Estimated by a model fitted to DFT

litharge-type SnO, Cd_Sn-P_O complex / ML-HSE06 (remark: shallow levels aren't counted) / CBM-referenced depth of ε(0/-1): 0.26 eV
GaP (F-43m), vacancy-mediated hafnium diffusion, zinc-blende, on Ga's site, paired with a vacancy of Ga, charge -2 / ML-HSE06 / rate-limiting migration barrier: 2.16 eV
zinc-blende AlAs (F-43m), Cl on As's site next to N on As's site / surrogate HSE06 (remark: shallow levels aren't counted) / +1/0 charge-state transition energy above the VBM: 1.35 eV
2H-WSe2 (P63/mmc), single In atom replacing W directly beside Sr on the W sublattice / ML-estimated HSE06 (remark: shallow levels aren't counted) / -2/-3 ionization level above the VBM: 1.22 eV
TiO2 (I41/amd), -5 state of Lu_Ti–V_Ti pair, anatase / ML-r2SCAN / kinetic barrier to long-range diffusion: 2.37 eV
bixbyite In2O3, +1 state of Cl_O bound to a nearest-neighbour O vacancy / ML-estimated r2SCAN / energy barrier for diffusion (excluding formation): 2.62 eV
hexagonal La2O3, B_La-Zn_La complex / estimated HSE06 (remark: shallow levels aren't counted) / position of the +3/+2 level above the VBM: 0.51 eV
α-quartz SiO2, F on O's site next to interstitial C / ML-predicted HSE06 / E_B (neutral): 3.51 eV
In0.5Ga0.5As, with In and Ga in alternate (001) planes (the real alloy is mostly random), Ru_int [0] / surrogate HSE06 / kinetic barrier to long-range diffusion: 0.64 eV
silicon, Zr_i in charge state 0 / ML-estimated r2SCAN / migration barrier: 2.22 eV
ZrO2 (P42/nmc), Si hopping via vacancies, tetragonal, on O's site, paired with a vacancy of O, charge 0 / estimated r2SCAN / migration barrier: 2.06 eV
bulk 2H-MoS2, La substituting for Mo beside C on the S site / ML-predicted HSE06 / binding energy of the complex formed via C_S(0) + La_Mo(-1) → C_S–La_Mo(-1): 0.67 eV
rhombohedral LaAlO3 (R-3c), Nb_Al-H_i pair / surrogate HSE06 / binding energy associated with Nb_Al(+2) + H_i(+1) → Nb_Al–H_i(+3): -0.15 eV
2H-WS2 (P63/mmc), complex of Nb occupying one W site and the Y-on-W substitution at nearest-neighbour separation / ML-predicted HSE06 / binding energy (positive if they attract) (Nb_W(-1) + Y_W(-2) → Nb_W–Y_W(-3)): -1.02 eV
diamond-cubic Ge (Fd-3m), complex of one P atom in place of a host Ge atom and interstitial N at nearest-neighbour separation / ML-HSE06 / binding energy (positive if they attract) (P_Ge(+1) + N_i(-1) → P_Ge–N_i(0)): 0.91 eV
CdTe (F-43m), +1 state of Ge in interstitial configuration, zinc-blende / surrogate r2SCAN / hopping barrier for long-range diffusion: 0.58 eV